Calculated results with some random noise added

With approximate HSE06, we obtain for one O atom in place of a host C atom as a nearest neighbour of the C_Si substitutional defect in 4H-SiC (space group P63mc) a +2/+1 ionization level above the VBM of 0.91 eV.